Sb in R-3m, dilute Ru solute / ML-r2SCAN+rVV10 / heat of solution from its element: 1.32 eV
BaNiCr2O8 in R-3 / ML-r2SCAN+U / mean electron mass: 7.0 m_e
amorphous Al2O3 with a NbGa overlayer / ML-r2SCAN (remark: a learned potential made the glass) / unrelaxed work of separation: 0.96 J/m²
Ba3Ta4O12 in I4/mmm / ML-HSE06 / estimated band gap: 0.00 eV
RbMgAsO4·6H2O in Pmn21 / ML-HSE06 / electronic permittivity: 2.26
amorphous Ge39As28S33 / ML-r2SCAN with HSE06's shift (remark: a learned potential made the glass; this method failed a lab check) / estimated Tauc gap: 0.82 eV
amorphous Ta23Zn9.8O67.2 / ML-r2SCAN (remark: a learned potential made the glass) / static dielectric constant: 18.0
β-AlGa0.75In0.25O3–β-Al2O3 heterointerface on β-Al1.25In0.25Ga0.5O3(−201) / an ML model of a dielectric-dependent hybrid + spin-orbit coupling (remark: this method failed a lab check) / hole barrier from the first layer into the second: 0.45 eV
Ba16TiSn7O32 in C2/m / ML-r2SCAN+U (remark: without LO-TO splitting) / top optical phonon: 693 cm-1
CaHg2Te3 in P3m1 / ML-r2SCAN+rVV10 / shear modulus: 9.6 GPa
Zr11Sc23C24N2 in Imm2 / ML-r2SCAN / plasma frequency: 1.95 eV
Rh2P/4H-SiC(0001) interface / ML-r2SCAN / interface energy: 1.48 J/m²
P-6m2 InSe(0001) on C2/m TaTe2(20-1) / ML-r2SCAN+rVV10 (remark: this method failed a lab check) / work of separation: 0.24 J/m²
cubic LaAlO3(110) covered by cubic YMg(110) / ML-r2SCAN+rVV10 with HSE06 band edges (remark: this method failed a lab check) / electron barrier: 0.40 eV
BiNiO(TaO4) in P-1, (100) surface, from the bulk band edges / ML-r2SCAN+U / ionization energy: 5.49 eV
Li5GeAs3 in Fm-3m / ML-HSE06 / estimated band gap: 0.00 eV